Within ML-GGA-PBEsol, rhombohedral Ba3Sr12Ti3Pd13(0001) (R-3m) is found to have an E_vac − E_F of 2.5 eV.
Within ML-r2SCAN, quasi-harmonic to first order, tetragonal ZrPd2 (I4/mmm) is found to have a direction-averaged linear expansion coefficient α_L(300 K) computed with the r2SCAN functional of 11 ×10⁻⁶ K⁻¹.
Within ML-r2SCAN+rVV10, amorphous Zn60Ga16As12In12 oxide (remark: a learned potential made the glass) is found to have a ρ of 5.5 g/cm³.
Within ML-r²SCAN, amorphous Hf84W12Zr4 oxide (remark: a learned potential made the glass) is found to have an ε_s of 18.
An Au dopant on a Se site (AuSe) in tetragonal Mg2HgZnSe4 (I-42m) (under the most favorable growth conditions for the defect) was studied in ML-r2SCAN+rVV10 with HSE06 band edges (remark: further charges may be stable), where its formation energy with the Fermi level at midgap equals 2.1 eV.
the β-AlGaO3–β-Ga2O3 heterointerface, strained to β-Al0.75In1.25O3 (−201) was studied in an ML model of a dielectric-dependent hybrid + SOC (remark: this method failed a lab check), where its CBO (β-Ga2O3 relative to β-AlGaO3) equals -0.8 eV.
Within ML-r²SCAN, an amorphous SiO2–HfO2 dielectric stack incorporating a layer of La–Ti–O with cation fractions of 75% La and 25% Ti (remark: a learned potential made the glass; this method failed a lab check; the HfO2 is largely crystalline) is found to have a threshold voltage shift of -0.50 V.
Within ML-r²SCAN, the (132) surface of Sc6RhAg5 (Cmmm) is found to have an E_vac − E_F of 3.6 eV.
Co–Ta–B glass (83 at.% Co, 5 at.% Ta and 12 at.% B) was studied in ML-r²SCAN (remark: a learned potential made the glass), where its ρ equals 9.3 g/cm³.
the β-Al0.75Ga1.25O3–β-Al0.75In0.5Ga0.75O3 heterointerface, strained to β-Al0.75In0.25GaO3 (001) was studied in an ML model of a dielectric-dependent hybrid + SOC (remark: this method failed a lab check), where its VBO (β-Al0.75Ga1.25O3 relative to β-Al0.75In0.5Ga0.75O3) equals -0.2 eV.
rhombohedral BaBi2O4 (R-3m) was studied in ML-r2SCAN and r2SCAN+rVV10, where its static dielectric constant κ equals 12.
tetragonal GeVO4(103) (I4_1/amd) (from the bulk band edges) was studied in ML-HSE06, where its ionization potential equals 7.5 eV.